Compound & Space group & Case & Method & Remark & Result \\
\hline
calcium tin niobium nitride (CaSnNbN$_3$) & P$\bar{1}$ & temperature: 300 & ML-DFT (r2SCAN) & - & lattice contribution to the thermal conductivity at 300 K (directional average, single isotope per element, r2SCAN + BTE) 4.9 W/mK \\
β-Al$_{0.75}$Ga$_{1.25}$O$_3$/β-In$_{0.25}$Ga$_{1.75}$O$_3$ heterojunction, coherently strained to (010)-oriented β-Al$_{0.5}$In$_{0.25}$Ga$_{1.25}$O$_3$ & - & - & an ML model of a dielectric-dependent hybrid with spin–orbit coupling & this method failed a lab check & barrier height for holes going from β-Al$_{0.75}$Ga$_{1.25}$O$_3$ to β-In$_{0.25}$Ga$_{1.75}$O$_3$ 0.06 eV \\